Formula, Symmetry, Theory, Δn(λ → ∞)
ordered Rb₀.₅Na₀.₅H, No. 166, ML-r2SCAN shifted to the HSE06 gap, 0.0092
Na₃Ge₂Cl₇, No. 139, ML-r2SCAN+rVV10 shifted to the HSE06 gap, 0.163
RbSiH3, P21/m, ML-r2SCAN shifted to the HSE06 gap, 0.104
K4Hg3Ge3Se8S, I-42m, ML-r2SCAN+rVV10 shifted to the HSE06 gap, 0.201